Neural-network predictions for materials that may not exist:

Q: What does an ML model of a learned potential give for melt-quenched amorphous Si0.59La0.41O1.79?
A: The density is 4.11 g/cm³.

Task: estimate the ML-r2SCAN result for CoNi6Cu (space group R-3m, No. 166).
Answer: predicted band gap 0.00 eV

Q: What does ML-r²SCAN+rVV10 with HSE06 band edges give for O at the S position in boron disulfide (space group P21/c, No. 14) (in the growth limit that most favours this defect) (remark: further charges may be stable)?
A: The formation energy with Fermi level in mid gap is 0.63 eV.

Task: estimate the ML-r²SCAN+rVV10 result for the HfSiS/ML MoSSe (Se side down) contact.
Answer: unrelaxed work of separation 0.30 J/m²

Q: What does ML-HSE06 give for a vacancy on the Ga sublattice in Mn5Cr14Ga5O34 (space group P321, No. 150) (remark: further charges may be stable)?
A: The transition level above valence band (0/-1) is 0.97 eV.

Task: estimate the ML-r²SCAN with HSE06 band edges result for Pd/diamond(110) (remark: this method failed a lab check).
Answer: electron barrier 3.97 eV

Q: What does ML-r2SCAN give for amorphous Ti56Si39Al5 oxide (remark: a learned potential made the glass)?
A: The formation energy is -2.94 eV/atom.

Q: What does ML-r²SCAN+rVV10 give for I41/a BaWO4(101) on Fm-3m SrF2(111) (remark: this method failed a lab check)?
A: The work of separation is 0.46 J/m².

Q: What does ML-r2SCAN give for KAc2Th2Ga2Te4 (space group P-62m, No. 189)?
A: The formation energy is -1.29 eV/atom.

Q: What does ML-r²SCAN+U give for Mn3Sc2Ge3O12 (space group Ia-3d, No. 230) (remark: without LO-TO splitting)?
A: The highest zone-center phonon frequency is 840 cm-1.

Task: estimate the ML-r²SCAN+rVV10 result for Ir(111) on B-ended Mo2B(001) (CuAl2 structure) (remark: this method failed a lab check).
Answer: work of separation 4.99 J/m²

Task: estimate the ML-LDA result for V13Rh3 (space group R-3m, No. 166).
Answer: shear modulus 94 GPa

Task: estimate the ML-r2SCAN result for BaRhSb (space group P2/m, No. 10).
Answer: formation energy -0.86 eV/atom

Task: estimate the ML-DD-r²SCANH with spin-orbit coupling result for AgScO2 (space group R-3m, No. 166).
Answer: predicted band gap 4.04 eV

Task: estimate the ML-DD-RSH-CAM with spin-orbit coupling result for TlNpS2F (space group P21/m, No. 11).
Answer: predicted band gap 2.52 eV

Q: What does ML-r2SCAN give for Ti4AgSi7Ge4(2 2 1) surface (space group P4/mmm, No. 123)?
A: The surface energy is 1.29 J/m2.

Q: What does ML-HSE06 with spin–orbit coupling give for the Ga0.9375Al0.0625Sb/Al0.875In0.125Sb heterojunction, strained to InAs0.6875Sb0.3125 (001) (remark: this method failed a lab check)?
A: The hole barrier from the first layer into the second is 0.43 eV.

Task: estimate the ML-r²SCAN+rVV10 result for C13H9Cl2Br5O2S (space group P-1, No. 2).
Answer: hole mass 7.4 m_e

Task: estimate the ML-r²SCAN+U result for Tl2ZnMnO6(1 1 2) surface (space group P21/c, No. 14).
Answer: ionization energy 6.63 eV

Task: estimate the ML-r²SCAN+rVV10 result for the Pd(111)/ML MoS2 contact.
Answer: unrelaxed work of separation 1.46 J/m²

Q: What does ML-r²SCAN with HSE06's shift give for melt-quenched amorphous Ge0.45Te0.27Se0.21In0.07 (remark: a learned potential made the glass; this method failed a lab check)?
A: The predicted Tauc gap is 0.45 eV.

Task: estimate the ML-r²SCAN+U result for Co3O4F2 (space group P21).
Answer: hole mass 4.7 m_e

Q: What does an ML model of a learned potential give for melt-quenched amorphous Se0.49Ge0.25Ga0.18Sb0.08?
A: The density is 4.84 g/cm³.

Q: What does ML-r²SCAN+rVV10, quasi-harmonic to first order give for Li3YP2 (space group P-3m1, No. 164)?
A: The mean linear thermal expansion at 300 K by r2SCAN is 19.3 10⁻⁶/K.